Approximate values from a learned model for real and hypothetical materials:

ML-r2SCAN run on Y-Co-Ni-Ir compound Y₄₀Co₇Ni₃₂Ir (space group P1, #1) finished: universal elastic anisotropy index = 0.199
ML-r2SCAN run on Hf4GaN2 (space group Cmcm) finished: universal elastic anisotropy index = 0.32